glassy As0.21Te0.06Se0.73
functional: ML-r²SCAN+rVV10
remark: a learned potential made the glass
ΔEf: 0.04 eV atom⁻¹

amorphous Si71K19P10 oxide
functional: ML-r²SCAN+rVV10
remark: a learned potential made the glass
ΔEf: -2.83 eV atom⁻¹

amorphous Fe71Hf11B18
functional: ML-r2SCAN
remark: a learned potential made the glass
ΔEf: -0.01 eV atom⁻¹

amorphous Si59B23Mg18 oxynitride with 50% N
functional: ML-r²SCAN+rVV10
remark: a learned potential made the glass
ΔEf: -1.90 eV atom⁻¹

glassy Si–C (91 at.% Si and 9 at.% C, 2.246 g/cc)
functional: ML-r²SCAN+rVV10
remark: a learned potential made the glass
ΔEf: 0.30 eV atom⁻¹

glassy Zn0.25As0.33Se0.42
functional: ML-r²SCAN+rVV10
remark: a learned potential made the glass
ΔEf: -0.29 eV atom⁻¹

amorphous Zr53La38Hf9 oxynitride with 30% N
functional: ML-r²SCAN+rVV10
remark: a learned potential made the glass
ΔEf: -3.06 eV atom⁻¹

glassy Ni0.38Mo0.22B0.4
functional: ML-r2SCAN
remark: a learned potential made the glass
ΔEf: -0.13 eV atom⁻¹

glassy Hf0.97Zr0.03Ox
functional: ML-r²SCAN+rVV10
remark: a learned potential made the glass
ΔEf: -3.73 eV atom⁻¹

non-crystalline Co0.41Fe0.24B0.35
functional: ML-r2SCAN
remark: a learned potential made the glass
ΔEf: -0.04 eV atom⁻¹

glassy Si0.56Al0.21Ti0.13B0.1O1.845
functional: ML-r²SCAN+rVV10
remark: a learned potential made the glass
ΔEf: -2.99 eV atom⁻¹

glassy Ti0.67P0.25Ba0.08O2.045
functional: ML-r²SCAN+rVV10
remark: a learned potential made the glass
ΔEf: -3.11 eV atom⁻¹

glassy Hf0.85Mg0.13La0.02O1.86
functional: ML-r²SCAN+rVV10
remark: a learned potential made the glass
ΔEf: -3.66 eV atom⁻¹

non-crystalline Nb0.55Zr0.45
functional: ML-r2SCAN
remark: a learned potential made the glass
ΔEf: 0.16 eV atom⁻¹

non-crystalline Fe0.64Zr0.16B0.15C0.05
functional: ML-r2SCAN
remark: a learned potential made the glass
ΔEf: 0.00 eV atom⁻¹

non-crystalline Mo0.44Al0.26B0.3
functional: ML-r2SCAN
remark: a learned potential made the glass
ΔEf: -0.10 eV atom⁻¹

amorphous La85Zr15 oxide
functional: ML-r²SCAN+rVV10
remark: a learned potential made the glass
ΔEf: -3.69 eV atom⁻¹

glassy Ag0.07Si0.28Te0.17Se0.48
functional: ML-r²SCAN+rVV10
remark: a learned potential made the glass
ΔEf: -0.22 eV atom⁻¹

glassy Ge0.12Sb0.41Te0.2Se0.27
functional: ML-r²SCAN+rVV10
remark: a learned potential made the glass
ΔEf: -0.03 eV atom⁻¹

amorphous Sn45Zn26Al15Ga14 oxide
functional: ML-r²SCAN+rVV10
remark: a learned potential made the glass
ΔEf: -1.96 eV atom⁻¹

amorphous C54Zr25N21 at 2.196 g/cm³
functional: ML-r²SCAN+rVV10
remark: a learned potential made the glass
ΔEf: -0.48 eV atom⁻¹

glassy Al0.49Ge0.3Si0.15Se0.06
functional: ML-r²SCAN+rVV10
remark: a learned potential made the glass
ΔEf: 0.00 eV atom⁻¹

amorphous Ge32S60Te8
functional: ML-r²SCAN+rVV10
remark: a learned potential made the glass
ΔEf: -0.23 eV atom⁻¹

glassy Ti0.59Nb0.41O2.205
functional: ML-r²SCAN+rVV10
remark: a learned potential made the glass
ΔEf: -3.09 eV atom⁻¹